Surrogate-model predictions

Task: estimate the ML-estimated HSE06 result for C_N-Nb_B in BN (F-43m) (remark: shallow levels aren't counted).
Answer: ε(−1/0) − Ev 4.74 eV

Task: estimate the ML-estimated HSE06 result for In on Zr's site next to Sr on Zr's site in monoclinic ZrO2 (P21/c) (remark: shallow levels aren't counted).
Answer: ε(−3/−1) − Ev 1.75 eV

Task: estimate the ML-estimated HSE06 result for C_O-Na_Zn in wurtzite ZnO (P63mc) (remark: shallow levels aren't counted).
Answer: ε(+4/+5) − Ev 0.44 eV

Q: What does ML-estimated HSE06 give for As_Mo-F_S in molybdenite (MoS2) (P63/mmc) (remark: shallow levels aren't counted)?
A: The ε(−1/0) − Ev is 1.14 eV.

Task: estimate the ML-HSE06 result for Ag_Hf-Mg_Hf in hafnium zirconium oxide (HfZrO4) (Pc) (ordered alloy structure) (remark: shallow levels aren't counted).
Answer: ε(−2/−1) − Ev 1.42 eV

Task: estimate the estimated HSE06 result for Na_Hf-Nb_Hf in monoclinic HfO2 (P21/c) (remark: shallow levels aren't counted).
Answer: ε(0/+1) − Ev 0.66 eV

Q: What does ML-estimated HSE06 give for Sn_Ga-Ga_i in beta-Ga2O3 (remark: shallow levels aren't counted)?
A: The ε(0/+2) − Ev is 4.18 eV.

Q: What does ML-HSE06 give for Pt_Si-Co_i in 4H-SiC (remark: shallow levels aren't counted)?
A: The ε(−2/−1) − Ev is 2.84 eV.

Q: What does ML-estimated HSE06 give for C_O-In_Al in α-Al2O3 (R-3c) (remark: shallow levels aren't counted)?
A: The ε(+2/+3) − Ev is 2.12 eV.

Task: estimate the ML-predicted HSE06 result for P on O's site next to Sc on Sn's site in rutile SnO2 (P42/mnm) (remark: shallow levels aren't counted).
Answer: ε(−1/0) − Ev 2.5 eV

Task: estimate the estimated HSE06 result for Se_N-Mn_i in 2H-AlN (remark: shallow levels aren't counted).
Answer: ε(+2/+3) − Ev 1.39 eV

Q: What does estimated HSE06 give for C_Se-Si_W in 2H-WSe2 (remark: shallow levels aren't counted)?
A: The ε(−2/−1) − Ev is 0.85 eV.